Learned estimates of DFT results for real and hypothetical materials:

When the amorphous Al0.8Si0.2O0.64N0.64/4H-SiC insulator-semiconductor interface is calculated with ML-r2SCAN with hybrid band edges (remark: a learned potential made the glass; this method failed a lab check), the electron barrier is 0.82 eV.
We ran ML-DFT-r2SCAN on N5SZr6 [C2/m] and found that its estimated band gap is 0.00 eV.
We ran ML-r2SCAN+rVV10 on the point defect V_Se (q = 0) in AgBaScSe3 [Pnma] (Se-rich) and found that its formation energy is 2.36 eV.
We ran ML-r2SCAN with HSE06 band edges on the point defect V_Sn in GaK5Sn2 [P2_1/m] (remark: further charges may be stable) and found that its transition level above valence band (+1/0) is 0.54 eV.
When the Be–Mn antisite pair in Be2Ge2Mn3V5 [Cmmm] (charge: 0) is calculated with ML-DFT-r2SCAN, the energy to exchange two nearby atoms is 0.28 eV.
When the (31-1) surface of Ga2GeI8 [C2/m] is calculated with ML-r2SCAN+rVV10, the surface energy is 0.13 J/m².
When the amorphous Y0.8Ga0.2O1.5/Si insulator-semiconductor interface is calculated with ML-r2SCAN with hybrid band edges (remark: a learned potential made the glass; this method failed a lab check), the electron barrier is 1.43 eV.
We ran ML-DFT-r2SCAN on CuFeZr [Amm2] and found that its formation energy is -0.12 eV per atom.
When FH5Na6 [C2/m] is calculated with ML-DFT-r2SCAN, the electron effective mass is 0.66 electron masses.
We ran ML-r2SCAN+rVV10 on AgAlS4Sn [I-4] and found that its shear modulus is 16.4 GPa.
We ran ML-r2SCAN+rVV10 on 1L-h-BN on a TiN(100) electrode and found that its unrelaxed work of separation is 0.41 J/m².
We ran ML-DFT-r2SCAN on the CLuNZr (211) surface [P4/mmm] and found that its work function is 3.03 eV.
When the N4SmTh3 (110) surface [Pm-3m] is calculated with ML-DFT-r2SCAN, the adsorption energy of H2O by r2SCAN is -1.04 eV.
We ran ML-HSE06 + spin-orbit coupling on In0.1875Al0.125Ga0.6875As0.6875P0.3125/In0.1875Al0.1875Ga0.625P on GaAs(001) (remark: this method failed a lab check) and found that its hole barrier from the first layer into the second is 0.30 eV.
We ran ML-r2SCAN with HSE06 band edges on the point defect Li_Mg in Mg3S4Zn [P-43m] (in the growth that favours it most) (remark: further charges may be stable) and found that its formation energy with Fermi level in mid gap is 0.21 eV.
We ran ML-r2SCAN+rVV10 with HSE06 band edges on an I4/mmm K2HgO2(110)/P4_2/nmc ZrO2(001) heterostructure and found that its valence offset (film less substrate) is 0.90 eV.
We ran ML-DFT-r2SCAN on Zr2Rh on 3C-SiC(110) and found that its interface energy is 1.23 J/m².
When the In0.0625Al0.5625Ga0.375N/AlN heterojunction (substrate: GaN(10−10)) is calculated with ML-HSE06 + spin-orbit coupling (remark: this method failed a lab check), the hole barrier from the first layer into the second is 0.33 eV.
We ran ML-HSE06 + spin-orbit coupling on In0.1875Ga0.8125As0.25P0.75/GaAs0.9375P0.0625 on GaAs0.5P0.5(001) (remark: this method failed a lab check) and found that its electron barrier from the first layer into the second is -0.15 eV.
We ran ML-DFT-r2SCAN on Ag4In8La [I4/mmm] and found that its estimated band gap is 0.00 eV.
We ran ML-DFT-r2SCAN on non-crystalline Zn0.38Al0.28W0.19In0.15O1.595 (remark: a learned potential made the glass) and found that its static dielectric constant is 12.3.
We ran ML-DFT-r2SCAN on AsF9Li10O6 [P1] and found that its electron effective mass is 4.2 electron masses.
When the CaxPb1−xHfO3 (x = 0.5)/SrxPb1−xHfO3 (x = 0.5) heterojunction (substrate: PrScO3(001)) is calculated with an ML model of a dielectric-dependent hybrid + spin-orbit coupling (remark: this method failed a lab check), the electron barrier from the first layer into the second is -0.54 eV.
When Eu2Lu6Mg7Zn10Sn16 [Amm2] is calculated with ML-DFT-r2SCAN, the shear modulus is 34.6 GPa.
We ran ML-DFT-HSE06 on CoLiO9P3 [P2_12_12_1] and found that its estimated band gap is 5.15 eV.
When the In0.875Ga0.125As0.4375P0.5625/InAs1−xSbx (x = 0.5) heterojunction (substrate: In0.25Al0.75Sb(001)) is calculated with ML-HSE06 + spin-orbit coupling (remark: this method failed a lab check), the hole barrier from the first layer into the second is -0.31 eV.
When non-crystalline Ge27S31Se25Te17 is calculated with ML-r2SCAN with HSE06's shift (remark: a learned potential made the glass; this method failed a lab check), the estimated Tauc gap is 1.42 eV.
When Cr2Gd6H14Mo2O8Se4Zn [P2_1] is calculated with ML-DFT-HSE06, the estimated band gap is 2.55 eV.
When the amorphous SiO2/HfO2 interface modified by an oxide layer of 50 at.% Be and 50 at.% Ge on a cation basis is calculated with ML-DFT-r2SCAN (remark: a learned potential made the glass; this method failed a lab check; the HfO2 is largely crystalline), the threshold shift is 0.089 V.
We ran ML-DFT-r2SCAN on the (112) surface of Ta2Sb [I4/mcm] and found that its work function is 4.00 eV.
When Pt3Sn(111) on TiO2(100) (rutile structure) is calculated with ML-r2SCAN+rVV10 with HSE06 band edges, the electron barrier is 0.38 eV.
We ran ML-r2SCAN and r2SCAN+rVV10 on GaInSeTe3Zn [P1] and found that its electronic permittivity is 8.4.